Machine-learning estimates, not calculations

According to ML-predicted DFT-HSE06, the Lu-N pair (Lu_Zr–N_O) in ordered Hf0.5Zr0.5O2 [Pc] (modeled as an ordered alloy) has a pairing energy (positive means attraction) for Lu_Zr^1- + N_O^4+ ⇌ (Lu_Zr-N_O)^3+ of 0.87 eV.
According to ML-predicted DFT-HSE06, the C-Si pair (C_Sn–Si_O) in rutile SnO2 has a pairing energy (positive means attraction) for C_Sn^0 + Si_O^0 ⇌ (C_Sn-Si_O)^0 of 2.9 eV.
According to ML-estimated DFT-HSE06, the Si-Y pair (Si_Ge–Y_Ge) in hexagonal GeO2 has a pairing energy (positive means attraction) for Si_Ge^0 + Y_Ge^2+ ⇌ (Si_Ge-Y_Ge)^2+ of 0.49 eV.
According to ML-predicted DFT-HSE06, the Ge-Cl pair (Ge_Si–Cl_i) in HfSiO4 [I41/amd] has a pairing energy (positive means attraction) for neutral pair from neutral constituents of 0.24 eV.
According to estimated DFT-HSE06, Ga on O's site next to interstitial Zn in wurtzite ZnO [P63mc] has a pairing energy (positive means attraction) for Fermi level at the conduction band minimum of 1.95 eV.
According to surrogate DFT-HSE06, the P-C pair (P_Sb–C_i) in zincblende GaSb [F-43m] has a pairing energy (positive means attraction) for neutral pair from neutral constituents of 0.86 eV.
According to ML-predicted DFT-HSE06, the Mg-Zn pair (Mg_Al–Zn_Al) in theta-Al2O3 [C2/m] has a pairing energy (positive means attraction) for Fermi level at the valence band maximum of 0.13 eV.
At the ML-DFT-HSE06 level, the Mg-Zn pair (Mg_Ge–Zn_Ge) in Ge-I shows a pairing energy (positive means attraction) for Fermi level in the middle of the gap of -1.01 eV.
At the estimated DFT-HSE06 level, the Ag-As pair (Ag_Si–As_O) in quartz (SiO2) [P3221] shows a pairing energy (positive means attraction) for Fermi level in the middle of the gap of 4.4 eV.
According to ML-predicted DFT-HSE06, the Li-Be pair (Li_Si–Be_i) in beta-Si3N4 [P63/m] has a pairing energy (positive means attraction) for Li_Si^1- + Be_i^2+ ⇌ (Li_Si-Be_i)^1+ of 3.03 eV.
At the surrogate DFT-HSE06 level, the Ag-F pair (Ag_In–F_i) in cubic In2O3 shows a pairing energy (positive means attraction) for Fermi level at the host's own trapped hole's level of 0.28 eV.
According to surrogate DFT-HSE06, the Na-Zn pair (Na_Zr–Zn_Zr) in monoclinic ZrO2 has a pairing energy (positive means attraction) for neutral pair from neutral constituents of 1.67 eV.